Machine-learning estimates, not calculations

Formula, Method, Remark, Result
zinc-blende AlSb(110)/hexagonal NaO(10-10) interface, estimated r2SCAN+rVV10, -, ideal work of separation (W_sep) 1.6 J/m^2
pyrochlore Lu2Sn2O7(110)/cubic GeTe(110) interface, estimated r2SCAN+rVV10, -, ideal work of separation (W_sep) 0.7 J/m^2
Al3Sc(111) on Si2N2O(110) (sinoite structure), estimated r2SCAN+rVV10, this method failed its lab check, separation work 1.9 J/m^2
hexagonal FeSn(0001)/α-GaGeTe(0001) interface, estimated r2SCAN+rVV10, this method failed a lab check: work of separation, ideal work of separation (W_sep) 0.5 J/m^2
cubic ScPt(110)/β-Mo2N(101) interface, estimated r2SCAN+rVV10, -, ideal work of separation (W_sep) 3.7 J/m^2
hexagonal YGa2(0001)/tetragonal BaO2(110) interface, estimated r2SCAN+rVV10, this method failed a lab check: work of separation, ideal work of separation (W_sep) 4.6 J/m^2
Pnma Ni2Ge(101) on Cmce Ga(100), estimated r2SCAN+rVV10, -, ideal work of separation (W_sep) 2.5 J/m^2
R-3m Bi(0001) on Cmcm YGe3(001), estimated r2SCAN+rVV10, -, ideal work of separation (W_sep) 0.7 J/m^2
ε-Cu15Si4(100)/orthorhombic MoP2(010) interface, estimated r2SCAN+rVV10, -, ideal work of separation (W_sep) 2 J/m^2
cubic SrTiO3(100)/cubic Ba2MgWO6(100) interface, estimated r2SCAN+rVV10, -, ideal work of separation (W_sep) 3 J/m^2
rhombohedral RbSmO2(0001)/trigonal La2O3(01-11) interface, estimated r2SCAN+rVV10, -, ideal work of separation (W_sep) 0.2 J/m^2
Fm-3m Ag(111) on Fm-3m ZrB12(111), estimated r2SCAN+rVV10, -, ideal work of separation (W_sep) 2.5 J/m^2
spinel Co3O4(110)/orthorhombic InS(100) interface, estimated r2SCAN+rVV10, -, ideal work of separation (W_sep) 1 J/m^2
tetragonal Mo3B2(100)/hexagonal WN(10-12) interface, estimated r2SCAN+rVV10, -, ideal work of separation (W_sep) 5.3 J/m^2
orthorhombic TiGe2(010)/cubic YPt3(111) interface, estimated r2SCAN+rVV10, -, ideal work of separation (W_sep) 3 J/m^2
Fd-3m LiZn(100) on P213 FeSi(100), estimated r2SCAN+rVV10, this method failed a lab check: work of separation, ideal work of separation (W_sep) 2.9 J/m^2
cubic ScSb(100)/tetragonal SnO(001) interface, estimated r2SCAN+rVV10, this method failed a lab check: work of separation, ideal work of separation (W_sep) 0.4 J/m^2
Fm-3m ThN(111) on P21/c MoO2(100), estimated r2SCAN+rVV10, -, ideal work of separation (W_sep) 3.2 J/m^2
Ce(111)/Pb-terminated PbTiO3(100) interface, estimated r2SCAN+rVV10, this method failed a lab check: a work of adhesion's change between two substrates, separation work 1.4 J/m^2
tetragonal TaMoN(001)/cubic MgPd(110) interface, estimated r2SCAN+rVV10, -, ideal work of separation (W_sep) 1.9 J/m^2
R32 Ni3S2(10-11) on P63/mmc BaAgP(10-10), estimated r2SCAN+rVV10, this method failed a lab check: work of separation, ideal work of separation (W_sep) 0.7 J/m^2
trigonal MgAl2C2(10-11)/layered antiperovskite Na4OI2(001) interface, estimated r2SCAN+rVV10, -, ideal work of separation (W_sep) 0.2 J/m^2
P63/mmc BN(0001) on I41/a HfGeO4(103), estimated r2SCAN+rVV10, -, ideal work of separation (W_sep) 0.4 J/m^2
triclinic HfZrO4(110) [baddeleyite (110)]/trigonal HfS2(0001) interface, estimated r2SCAN+rVV10, -, ideal work of separation (W_sep) 0.5 J/m^2